# Learned estimates of DFT results for materials that may not exist

tetragonal K4AgCoGeAu12 (I41md)
functional: ML-r²SCAN+U
shear modulus: 18.8 GPa

a-Te0.86Ta0.14O2.07
functional: ML-r2SCAN
remark: a learned potential made the glass
formation energy per atom: -1.63 eV/atom

hexagonal Zr6CuBi2 (P-62m)
functional: ML-r2SCAN
room-temperature resistivity: 57 micro-ohm cm

SrPo (P63/mmc), (10-12) surface
functional: ML-r2SCAN
surface energy per unit area: 0.48 J m-2

tetragonal MnAs12O11 (I4/mmm)
functional: ML-r2SCAN
predicted band gap: 1.67 eV

trigonal ordered Ge0.5Si0.5O2 (P3121), P interstitial, at the chemical potential limit most favorable to the defect
functional: ML-r²SCAN with HSE06 band edges
remark: further charges may be stable
formation energy with the Fermi level at midgap: 4.81 eV

Al3InFeCu2Se8 (I-4), Mg on In's site
functional: ML-HSE06
remark: further charges may be stable
charge-state transition level (−/0) referenced to the VBM: 0.23 eV

rhombohedral Ca6LaAlIn2O12 (R3m)
functional: ML-r²SCAN+U and HSE06
optical dielectric constant: 3.46